Learned estimates of DFT results for known or invented materials (not calculations).

monoclinic Au3 Cu5 Pd3 (Cm) by ML-r2SCAN -> imaginary part of the interband dielectric function at 3 eV 9
monoclinic silicon disulfide (P2_1/c), neutral vacant silicon site (VSi), Si-rich conditions by ML-r2SCAN+rVV10 -> total magnetic moment change ΔM 0.0 μ_B